Surrogate-model predictions

[surrogate HSE06] polar orthorhombic hafnium dioxide [Pca2_1, orthorhombic], Se dopant on an O site paired with an Y dopant on a Hf site: pairing energy ((Se(O)–Y(Hf))^3+ formed from Se(O)^4+ + Y(Hf)^1-, energy cost of separating the pair) = 0.96 eV